{"compound": "glassy (GeO₂)₀.₈₆(HfO₂)₀.₀₈(TiO₂)₀.₀₆", "method": "ML-r²SCAN", "remark": "a learned potential made the glass", "DC dielectric constant": 6.72}
{"compound": "glassy Ge₃₇Sb₂₆Te₇S₃₀", "method": "ML-r²SCAN", "remark": "a learned potential made the glass", "DC dielectric constant": 25.9}
{"compound": "glassy Si₀.₆₈B₀.₂Al₀.₁₂O₁.₀₁₈N₀.₅₄₈", "method": "ML-r²SCAN", "remark": "a learned potential made the glass", "DC dielectric constant": 5.42}
{"compound": "amorphous Ta46Sb28Sn16Si10 oxide", "method": "ML-r²SCAN", "remark": "a learned potential made the glass", "DC dielectric constant": 14.3}